{"compound": "bixbyite-type Bi₂O₃", "system": "neutral vacancy on the Bi sublattice (V_Bi), Bi-rich", "method": "ML-DFT-r2SCAN", "E_f [eV]": 5.16}
{"compound": "amorphous Fe56B27Co4C13", "method": "ML-DFT-r2SCAN", "remark": "a learned potential made the glass", "mass density [g cm⁻³]": 6.96}
{"compound": "SrPbO₃", "space_group": "Pnma, no. 62", "system": "Pb interstitial (Pbᵢ)", "method": "ML-DFT-HSE06", "remark": "further charges may be stable", "charge-state transition level (+1/0) referenced to the VBM [eV]": 1.64}
{"compound": "ThS₂", "space_group": "I-42d, no. 122", "method": "ML-DFT-r2SCAN", "electron band mass [mₑ]": 0.85}
{"compound": "P63/mmc Zr(0001) on F-43m AgH(111)B", "method": "ML-r2SCAN+rVV10 with HSE06 band edges", "remark": "this method failed a lab check", "electron barrier height [eV]": 0.32}
{"compound": "AgMgGeTe₃", "space_group": "Cc, no. 9", "system": "O at the Te position (O_Te), in the growth that favours it most", "method": "ML-r2SCAN with HSE06 band edges", "remark": "further charges may be stable", "defect formation energy with EF halfway between the VBM and CBM [eV]": 2.03}
{"compound": "CuAl on ZnO(0001)", "method": "ML-r2SCAN with HSE06 band edges", "remark": "this method failed a lab check", "electron barrier height [eV]": -0.80}
{"compound": "amorphous As32Se8Ge60", "method": "ML-r2SCAN+D3", "remark": "a learned potential made the glass", "energy of formation [eV per atom]": -0.03}